Machine-learning estimates for possibly hypothetical materials

LiGaPt2O6 (space group #8) by ML-DFT (PBEsol) -> electronic dielectric constant 6.7
C16H16Cl4N2O6U (space group #2) by ML-r2SCAN meta-GGA -> ε∞ (r2SCAN) 2.9
LiIn2AgTe4 (space group #57) by ML-r2SCAN meta-GGA -> ε∞ (r2SCAN) 8
K2Li2ScAlO7 (space group C2/m) by ML-PBEsol+U -> electronic dielectric constant 3.0
BiRuS (space group #7) by ML-r2SCAN and r2SCAN+rVV10 -> electronic dielectric constant 25
Al2SnB2PO10 (space group #2) by ML-r2SCAN meta-GGA -> electronic dielectric constant 3.2
Ca3(NiO4)2 (space group #14) by ML-HSE06 hybrid DFT -> electronic dielectric constant 4.6
C8H10N4OS2 (space group #4) by ML-HSE06 hybrid DFT -> electronic dielectric constant 3.0
Mg7Ta3GeO15 (space group #1) by ML-HSE06 hybrid DFT -> electronic dielectric constant 4.0
MgGa2Se4 (space group #10) by ML-r2SCAN meta-GGA -> ε∞ (r2SCAN) 6.2
MgHgTe2 (space group #122) by ML-r2SCAN and r2SCAN+rVV10 -> electronic dielectric constant 7.6
Ba12Ga3AlTe2O24 (space group Cmmm) by ML-r2SCAN meta-GGA -> ε∞ (r2SCAN) 3.9
Ca3WO6 (space group #148) by ML-r2SCAN meta-GGA -> electronic dielectric constant 3.7
ScAlTiO5 (space group #14) by ML-HSE06 hybrid DFT -> electronic dielectric constant 3.9
BaMg2V2O8 (space group #142) by ML-r2SCAN meta-GGA -> ε∞ (r2SCAN) 3.6
ZnGaPS (space group #31) by ML-r2SCAN meta-GGA -> ε∞ (r2SCAN) 7.2